Surrogate-model predictions

Within ML-predicted r2SCAN+rVV10, a film of rhombohedral RbLaSe2(10-14) on rhombohedral barium titanate (11-20) is found to have a work of separation of 0.64 J/m².
a film of hexagonal tantalum disulfide (0001) on cubic ZrIr3(111) was studied in ML-predicted r2SCAN+rVV10, where its work of separation equals 2.58 J/m².
a film of hexagonal Nb2AlC(0001) on fcc gold(111) was studied in ML-predicted r2SCAN+rVV10, where its work of separation equals 4.19 J/m².
Within ML-predicted r2SCAN+rVV10, a film of monoclinic hafnium trisulfide (001) on orthorhombic Ba2ZnBi2(010) is found to have a work of separation of 0.73 J/m².
a film of fcc gold(111) on orthorhombic IrGe(011) was studied in ML-predicted r2SCAN+rVV10, where its work of separation equals 1.96 J/m².
a film of monoclinic zirconium tritelluride (001) on cubic lutetium titanate (110) was studied in ML-predicted r2SCAN+rVV10 (remark: this method failed a lab check: work of separation), where its work of separation equals 0.3 J/m².
Within ML-predicted r2SCAN+rVV10, a film of tantalum nitride (10-11) [P-62m] on tetragonal pentatantalum trisilicide (101) is found to have a work of separation of 3.68 J/m².
a film of hexagonal carbon(0001) on hexagonal Y5Ge3(10-10) was studied in ML-predicted r2SCAN+rVV10, where its work of separation equals 0.98 J/m².
Within ML-predicted r2SCAN+rVV10, a film of cubic ZrRh3(100) on cubic tantalum nitride (100) is found to have a work of separation of 3.95 J/m².
Within ML-predicted r2SCAN+rVV10, Fddd TiGe2(010) on R-3m NaHF2(01-12) (remark: this method failed a lab check: work of separation) is found to have a work of separation of 0.35 J/m².
a film of orthorhombic beryllium silicon nitride (100) on monoclinic zinc tungstate (110) was studied in ML-predicted r2SCAN+rVV10, where its work of separation equals 1.95 J/m².
a film of tetragonal InGaSb2(100) [zincblende (110)] on cubic rubidium auride oxide (110) was studied in ML-predicted r2SCAN+rVV10, where its work of separation equals 0.53 J/m².
Within ML-predicted r2SCAN+rVV10, Fd-3m ZnGa2O4(100) on I-4 ZnGa2Te4(100) is found to have a work of separation of 1.24 J/m².
Within ML-predicted r2SCAN+rVV10, Fm-3m GdSb(100) on I-42d SiO2(001) (remark: this method failed a lab check: work of separation) is found to have a work of separation of 1.72 J/m².
Within ML-predicted r2SCAN+rVV10, a film of B2 PrMg(111) on MAX-phase Ti2GaN(0001) is found to have a work of separation of 2.58 J/m².
a film of tetragonal Ba2Nb5O9(001) on cubic zinc aluminate (100) was studied in ML-predicted r2SCAN+rVV10 (remark: this method failed a lab check: work of separation), where its work of separation equals 2.2 J/m².
a film of CrB-type tantalum monoboride (001) on tetragonal titanium diantimonide (101) was studied in ML-predicted r2SCAN+rVV10, where its work of separation equals 2.95 J/m².
Within ML-predicted r2SCAN+rVV10, a film of cubic YZn(111) on palmierite-type barium orthovanadate (0001) (remark: this method failed a lab check: work of separation) is found to have a work of separation of 0.89 J/m².
Within ML-predicted r2SCAN+rVV10, a film of cubic trimolybdenum silicide (111) on tetragonal Sr4As2O(001) (remark: this method failed a lab check: work of separation) is found to have a work of separation of 1.6 J/m².
Within ML-predicted r2SCAN+rVV10, a film of hexagonal magnesium diboride (10-10) on trigonal calcium magnesium nitride (10-11) (remark: this method failed a lab check: work of separation) is found to have a work of separation of 3.15 J/m².
a film of tetragonal digallium pentatelluride (100) on rhombohedral strontium nitride iodide (0001) was studied in ML-predicted r2SCAN+rVV10, where its work of separation equals 0.52 J/m².
nickel(111)/germanium dioxide (0001) (quartz type) was studied in ML-predicted r2SCAN+rVV10 (remark: this method failed a lab check: a work of adhesion's change between two substrates), where its work of separation equals 0.48 J/m².
Within ML-predicted r2SCAN+rVV10, a film of C49 zirconium disilicide (010) on B2 TiRe(110) is found to have a work of separation of 5.21 J/m².
Within ML-predicted r2SCAN+rVV10, a film of cubic Laves phase NdPt2(110) on tetragonal silver pertechnetate (001) (remark: this method failed a lab check: work of separation) is found to have a work of separation of 2.41 J/m².
Within ML-predicted r2SCAN+rVV10, CuAu(101)/olivine-type beryllium aluminate (100) (remark: this method failed a lab check: a work of adhesion's change between two substrates) is found to have a work of separation of 1.34 J/m².
Cc Ga2Se3(010) on P-3m1 MgBr2(0001) was studied in ML-predicted r2SCAN+rVV10, where its work of separation equals 0.15 J/m².
a film of α-V3S(110) on orthorhombic BaPd(010) was studied in ML-predicted r2SCAN+rVV10, where its work of separation equals 1.14 J/m².
Within ML-predicted r2SCAN+rVV10, aluminum(111)/M′-fergusonite-type yttrium tantalate (010) (remark: this method failed a lab check: a work of adhesion's change between two substrates) is found to have a work of separation of 0.83 J/m².
a film of PbFCl-type NdSF(001) on orthorhombic calcium zirconate (010) was studied in ML-predicted r2SCAN+rVV10, where its work of separation equals 1.33 J/m².
I4/mcm Pt3Ge(101) on Fd-3m Ge(100) was studied in ML-predicted r2SCAN+rVV10 (remark: this method failed a lab check: work of separation), where its work of separation equals 2.45 J/m².
a film of cubic AuZn(111) on cubic rubidium fluoride (100) was studied in ML-predicted r2SCAN+rVV10 (remark: this method failed a lab check: work of separation), where its work of separation equals 0.44 J/m².
a film of cubic V3Ge(100) on tetragonal Ti5Se4(110) was studied in ML-predicted r2SCAN+rVV10, where its work of separation equals 1.92 J/m².